Ti4CoN2 (Cmcm) by ML-r2SCAN -> minimum unscreened plasma frequency 1.85 eV
YInZn2 (P4/mmm) by ML-r2SCAN -> minimum unscreened plasma frequency 5.60 eV
Y3Mg5Sc3Zn9O (Immm) by ML-r2SCAN -> minimum unscreened plasma frequency 2.11 eV
AuScTe5 (Cmcm) by ML-r2SCAN+rVV10 -> minimum unscreened plasma frequency 0.68 eV
Cs2BaInBi2 (Pmc21) by ML-r2SCAN+rVV10 -> minimum unscreened plasma frequency 0.44 eV
LaAg6Pd10Pt3 (C2/m) by ML-r2SCAN -> minimum unscreened plasma frequency 2.77 eV
Th4HfZn (C2/c) by ML-r2SCAN -> minimum unscreened plasma frequency 2.73 eV
Al4V2ZnCr13In15 (P3m1) by ML-r2SCAN -> minimum unscreened plasma frequency 1.23 eV
SrCuHf2Al (Imm2) by ML-r2SCAN -> minimum unscreened plasma frequency 1.78 eV
Sc6Ru5Sn (Immm) by ML-r2SCAN -> minimum unscreened plasma frequency 3.29 eV
MgRhZn11 (P-3) by ML-r2SCAN -> minimum unscreened plasma frequency 5.17 eV
Ti3MoSc2 (Cmmm) by ML-r2SCAN -> minimum unscreened plasma frequency 2.11 eV
CaPt2BiGe (Pm) by ML-r2SCAN -> minimum unscreened plasma frequency 3.30 eV
Y6AlCoSiTe9 (R3m) by ML-r2SCAN+rVV10 -> minimum unscreened plasma frequency 0.52 eV
BaRh6Ga12 (R-3m) by ML-r2SCAN -> minimum unscreened plasma frequency 2.87 eV
ScSbSe4 (Pmn21) by ML-r2SCAN+rVV10 -> minimum unscreened plasma frequency 0.69 eV